Machine-learning estimates, not calculations

* D022 NbGa$_{3}$(101) deposited on hexagonal palladium silicide (11-21): surrogate r2SCAN+rVV10 separation work 3.1 J m⁻²